Estimates from a network trained on simulations for known or invented materials:

When substitutional oxygen (O_P) in triclinic P in P-1 is calculated with ML-r2SCAN+rVV10 with HSE06 band edges (remark: further charges may be stable), the transition level above valence band (+1/0) is 0.4 eV.

When the GeS2(001)/SrO(100) heterointerface is calculated with ML-r2SCAN+rVV10 with HSE06 band edges, the valence offset (film less substrate) is -1.8 eV.

We ran ML-r2SCAN+U on rhombohedral K2Mn3(HAsO3)4 in R-3m (evaluated at temperature T = 300 K) and found that its isotopically pure lattice thermal conductivity is 2.0 W/(m K).

We ran ML-hybrid DFT (HSE06) on tetragonal RbLuCoO3 in P42nm and found that its predicted band gap is 3.4 eV.

We ran ML-r2SCAN+rVV10 on Ga–Ge–Se glass (16 at.% Ga, 30 at.% Ge and 54 at.% Se) (remark: a learned potential made the glass) and found that its density is 4.7 g/cm³.

We ran ML-DFT (r2SCAN) on the (101) surface of tetragonal C24H20BRb in I-42m and found that its ionization potential is 5.2 eV.

We ran ML-DD-RSH-CAM on a strontium atom occupying a potassium lattice site (Sr_K) in orthorhombic RbKS in Pnma (remark: further charges may be stable) and found that its transition level above valence band (+1/0) is 4.7 eV.

We ran ML-DFT (r2SCAN) on orthorhombic Tb3Bi3Te8 in Pccn and found that its bulk modulus is 36 GPa.

When As2Pd3Se4S4 in P-3m1 is calculated with ML-r2SCAN+rVV10, the mean electron effective mass is 0.5 electron masses.

When amorphous Sb89Ta11 oxynitride with 26% N is calculated with ML-hybrid DFT (HSE06) (remark: a learned potential made the glass), the predicted gap with tail states is 2.7 eV.

When an InxGa1−xP (x = 0.625)/InxAl1−xP (x = 0.9375) heterostructure on GaAs(001) is calculated with ML-HSE06 with spin–orbit coupling (remark: this method failed a lab check), the hole barrier from the first layer into the second is -0.1 eV.

When a dilute Sn impurity in cubic W in Im-3m is calculated with ML-DFT (r2SCAN), the heat of solution from its element is 1.8 eV.

When an Y3Al/a-ZrO2 gate stack is calculated with ML-DFT (r2SCAN) (remark: a learned potential made the glass), the unrelaxed work of separation is 4.4 J/m².

We ran ML-DFT (r2SCAN) on the (0001) surface of rhombohedral Zr3NbGaGe7 in R3m and found that its adsorption energy of H by r2SCAN is 0.0 eV.

We ran ML-r2SCAN+rVV10 on triclinic SrPtH2Cl8 in P-1 and found that its hole mass is 4 m_e.

When P63/mmc K3Sb(0001) on Fm-3m CoSi2(110) is calculated with ML-r2SCAN+rVV10 (remark: this method failed a lab check), the work of separation is 0.8 J/m².